an ML model of a dielectric-dependent hybrid + spin-orbit coupling predicts that the interface of Ba0.5Sr0.5HfO3 with PbTiO3 on a (001) KTaO3 substrate (remark: this method failed a lab check) has a barrier height for holes going from the first layer to the second layer of -1.47 eV. an ML model of a dielectric-dependent hybrid + spin-orbit coupling gives the interface of β-AlIn0.25Ga0.75O3 with β-Ga2O3 on a (001) β-In2O3 substrate (remark: this method failed a lab check) a barrier height for holes going from the first layer to the second layer of -0.12 eV. an ML model of a dielectric-dependent hybrid + spin-orbit coupling gives the interface of PbZr0.75Ti0.25O3 with BaSnO3 on a (001) LaAl0.75In0.25O3 substrate (remark: this method failed a lab check) a barrier height for holes going from the first layer to the second layer of 1.73 eV. an ML model of a dielectric-dependent hybrid + spin-orbit coupling gives the interface of Ba0.5Ca0.5GeO3 with LaAl0.5In0.5O3 on a (001) SrTiO3 substrate (remark: this method failed a lab check) a barrier height for holes going from the first layer to the second layer of 0.08 eV. an ML model of a dielectric-dependent hybrid + spin-orbit coupling predicts that the interface of BaTiO3 with Ba0.5Ca0.5Hf0.75Ge0.25O3 on a (001) NdScO3 substrate (remark: this method failed a lab check) has a barrier height for holes going from the first layer to the second layer of 0.80 eV. an ML model of a dielectric-dependent hybrid + spin-orbit coupling predicts that the interface of AgNbO3 with KTa0.25Nb0.75O3 on a (001) KTa0.75Nb0.25O3 substrate (remark: this method failed a lab check) has a barrier height for holes going from the first layer to the second layer of 0.69 eV. an ML model of a dielectric-dependent hybrid + spin-orbit coupling gives the interface of β-Ga2O3 with β-Al1.25In0.5Ga0.25O3 on a (010) β-Al1.25Ga0.75O3 substrate (remark: this method failed a lab check) a barrier height for holes going from the first layer to the second layer of 0.08 eV. an ML model of a dielectric-dependent hybrid + spin-orbit coupling gives the interface of β-Al0.5In0.5GaO3 with β-Al1.25Ga0.75O3 on a (010) β-In0.5Ga1.5O3 substrate (remark: this method failed a lab check) a barrier height for holes going from the first layer to the second layer of 0.21 eV. an ML model of a dielectric-dependent hybrid + spin-orbit coupling gives the interface of BiAlO3 with K0.5Ag0.5Ta0.75Sb0.25O3 on a (001) SrZrO3 substrate (remark: this method failed a lab check) a barrier height for holes going from the first layer to the second layer of 0.53 eV. an ML model of a dielectric-dependent hybrid + spin-orbit coupling gives Ba0.5Ca0.5Zr0.75Ge0.25O3/CaHf0.25Ti0.75O3 on KNb0.75Sb0.25O3(001) (remark: this method failed a lab check) a barrier height for holes going from the first layer to the second layer of -0.37 eV. an ML model of a dielectric-dependent hybrid + spin-orbit coupling predicts that the interface of PbHfO3 with K0.5Ag0.5Ta0.25Nb0.75O3 on a (001) Sr0.5Pb0.5Sn0.75Ti0.25O3 substrate (remark: this method failed a lab check) has a barrier height for holes going from the first layer to the second layer of 0.51 eV. an ML model of a dielectric-dependent hybrid + spin-orbit coupling gives BaTiO3/Ca0.5Pb0.5ZrO3 on SrTiO3(001) (remark: this method failed a lab check) a barrier height for holes going from the first layer to the second layer of -0.92 eV. an ML model of a dielectric-dependent hybrid + spin-orbit coupling predicts that the interface of PbHfO3 with Ca0.5Pb0.5Zr0.5Sn0.5O3 on a (001) KTa0.25Nb0.75O3 substrate (remark: this method failed a lab check) has a barrier height for holes going from the first layer to the second layer of -0.18 eV. an ML model of a dielectric-dependent hybrid + spin-orbit coupling gives the interface of PbTiO3 with SrZrO3 on a (001) PbSnO3 substrate (remark: this method failed a lab check) a barrier height for holes going from the first layer to the second layer of 1.55 eV. an ML model of a dielectric-dependent hybrid + spin-orbit coupling predicts that the interface of YGaO3 with SrZr0.25Ti0.75O3 on a (001) LaAl0.25Sc0.75O3 substrate (remark: this method failed a lab check) has a barrier height for holes going from the first layer to the second layer of -0.11 eV. an ML model of a dielectric-dependent hybrid + spin-orbit coupling gives the interface of β-Al1.5In0.25Ga0.25O3 with β-Al1.25In0.5Ga0.25O3 on a (−201) β-Ga2O3 substrate (remark: this method failed a lab check) a barrier height for holes going from the first layer to the second layer of -0.31 eV.